Throughout this document, values are a machine-learned model's estimates of what the named functional would produce, not calculations or measurements. Some random noise has been added.

With exchange and correlation described by surrogate r²SCAN+rVV10, the relaxed work of adhesion for Rh(001) deposited over 10.5 atoms of oxygen per square nanometre on δ-MoN-structured MoN(10-11) (remark: this method has passed no lab check, and failed one on pairs that react) is 2.08 J m-2.
When an overlayer of Sn(100) on β-YF3-structured YF3(010) with 2.7 atoms/nm² of carbon at the buried interface (remark: not checked against measurements) is treated with surrogate r2SCAN meta-GGA, the work of separation is 0.2 J m-2.
Evaluating the relaxed interfacial work of separation for an overlayer of Ni(111) on fluorite-structured BaF2(111) with 12.2 atoms of nitrogen per square nanometre at the buried interface (remark: this method failed a lab check: a work of adhesion's change between two substrates) with surrogate r²SCAN+rVV10 gives about 0.38 J m-2.
Property: work of separation (relaxed separated slabs minus the joined interface, per unit area, with the impurity on its preferred side); system: rock salt-structured TiC(001) coated with RuAl(110), with hydrogen at a dose of 2.7e14 cm^-2 at the boundary (remark: this method has passed no lab check, and failed one on pairs that react); surrogate r²SCAN+rVV10 value: 2.91 J m-2.
At the surrogate r2SCAN meta-GGA level, the interfacial work of separation (both surfaces relaxed, impurity retained by the one that binds it more strongly) for an interface holding 0.29 ML of oxygen between Pt(111) and rock salt-structured VN(001) (remark: not checked against measurements) is 0.0 J m-2.
Within surrogate r²SCAN+rVV10, the relaxed separation energy per unit area for Al-terminated 211 MAX-structured V2AlC(0001) covered first with 1.0e15 hydrogen atoms per square centimetre and then with TiN(001) (remark: this method has passed no lab check, and failed one on pairs that react) comes to 1.33 J m-2.
In this work, the relaxed work of separation (impurity left on the energetically preferred surface) for a layer of Pb(111) on a substrate of Ti-terminated Mn5Si3-structured Ti5Si3(10-11) with 11.5 atoms/nm² of hydrogen sandwiched between them (remark: not checked against measurements) at the surrogate r2SCAN meta-GGA level is about 0.47 J m-2.
Note that the surrogate r²SCAN+rVV10 interfacial work of separation (both surfaces relaxed, impurity retained by the one that binds it more strongly) for Zn(0001) on B-terminated CuAl2-structured W2B(001) with carbon impurities at 9.7e14 cm⁻² trapped beneath the film (remark: this method has passed no lab check, and failed one on pairs that react) is 1.28 J m-2.
In this work, the work of adhesion (energy per area to part the interface into relaxed surfaces, leaving the impurity where the energy is lower) for the Au(111)/K-terminated cubic perovskite-structured KMgF3(001) interface after the addition of an amount of oxygen equivalent to 0.54 ML (remark: not checked against measurements) at the surrogate r2SCAN meta-GGA level is about 0.28 J m-2.
Turning to an overlayer of Bi(0001) on MnP-structured NiGe(011) with 9.8 atoms of fluorine per square nanometre at the buried interface (remark: this method has passed no lab check, and failed one on pairs that react), the surrogate r²SCAN+rVV10 relaxed work of separation (impurity left on the energetically preferred surface) amounts to 0.7 J m-2.
Surrogate r2SCAN meta-GGA puts the relaxed work of separation (impurity left on the energetically preferred surface) for an overlayer of Al3Sc(111) on CrB-structured NbB(010) with oxygen at a coverage of 1/4 ML at the buried interface (remark: not checked against measurements) at 2.8 J m-2.
The predicted interfacial work of separation (both surfaces relaxed, impurity retained by the one that binds it more strongly) for V(110) on bixbyite-structured Y2O3(110) with 2/3 ML of magnesium trapped beneath the film (remark: not checked against measurements), using surrogate r2SCAN meta-GGA, is 0.8 J m-2.
The value we adopt for the surrogate r2SCAN meta-GGA interfacial work of separation (both surfaces relaxed, impurity retained by the one that binds it more strongly) of Bi(0001)/MnP-structured NiGe(011) with nitrogen at an areal density of 4.2 nm^-2 between film and substrate (remark: not checked against measurements) is about 0.5 J m-2.
The value we adopt for the surrogate r²SCAN+rVV10 work of separation after relaxation of an overlayer of TiN(001) on anti-CdI2-structured Ta2C(01-11) with an amount of hydrogen equivalent to 0.12 ML at the buried interface (remark: this method has passed no lab check, and failed one on pairs that react) is 2.2 J m-2.
For the Au(111)/Co2Si-structured Ni2Si(210) boundary decorated with a sheet density of 1.4e15 titanium atoms per cm² (remark: this method has passed no lab check, and failed one on pairs that react), the surrogate r²SCAN+rVV10 work of separation (relaxed, with the impurity staying on whichever surface gives the lower energy) is 4.7 J m-2.
